Surrogate-model predictions

ML-estimated HSE06 predicts that the nearest-neighbour configuration of an interstitial C atom and a single Cl atom replacing O in baddeleyite (ZrO2) has a binding energy when E_F lies at mid-gap of -0.32 eV. ML-estimated HSE06 gives Fe at an interstitial site next to the In-on-Hf substitution in monoclinic HfO2 a binding energy evaluated at the host's own trapped hole's level of 0.71 eV. surrogate r2SCAN predicts that Re substituting C and migrating via a C vacancy in charge state -2 in SiC (P63mc) (4H) has a long-range migration barrier of 3.87 eV. ML-HSE06 gives the C-on-O substitution next to substitutional Ga on the Al site in θ-Al2O3 a fixed-charge binding energy for C_O(+4) + Ga_Al(0) → C_O–Ga_Al(+4) of 0.22 eV.